Estimates, from a fitted model

Columns: ML-estimated band gap [electron volts]; ML-estimated formation energy [eV/atom]
Tl16Si5S18 is 2.31 -0.60
Rb3Bi2Br8.91O0.09 is 2.53 -1.32
GaCuSe0.2S1.8 (I-42d) is 2.32 -0.72
In5TlSe8 is 1.74 -0.62
C14I3O4 is 2.60 0.01
NaI0.96Br0.04 is 5.70 -1.50
NaCaF3 is 10.81 -3.72
Li3BeBr5 is 6.82 -1.65